Values estimated by a neural network for materials that may not exist (not first-principles results)

formula & symmetry & system & method & formation enthalpy [eV] \\
\hline
PrUTaPd$_{4}$Pb$_{3}$ & P4$_{2}$/mmc & $\mathrm{Vac_{Ta}}$ (q = 0) center, Ta-rich & ML-r2SCAN meta-GGA & 0.89 \\
SrCaNI & R3m & $\mathrm{Vac_{N}}$ (q = 0) center, N-rich & ML-r²SCANh & 3.39 \\
Sn$_{3}$S$_{4}$ & R-3m & $\mathrm{Vac_{Sn}}$ (q = 0) center, Sn-rich & ML-r²SCAN+rVV10 & 0.88 \\
Ta$_{5}$Ru$_{6}$Sb & Immm & $\mathrm{Vac_{Sb}}$ (q = 0) center, Sb-rich & ML-r2SCAN meta-GGA & 1.77 \\
Al$_{14}$Si$_{3}$N$_{18}$ & P3m1 & $\mathrm{Vac_{N}}$ (q = 0) center, N-rich & ML-r2SCAN meta-GGA & 4.91 \\
Li3GeTe3 & P21/c & neutral Te vacancy, Te-rich & ML-r²SCAN+rVV10 & 1.19 \\
Zr$_{2}$In$_{3}$C$_{4}$ & P6$_{3}$/mmc & $\mathrm{Vac_{C}}$ (q = 0) center, C-rich & ML-r2SCAN meta-GGA & 0.69 \\
BaNbGa$_{4}$O & P4/nmm & $\mathrm{Vac_{O}}$ (q = 0) center, O-rich & ML-r2SCAN meta-GGA & 4.90 \\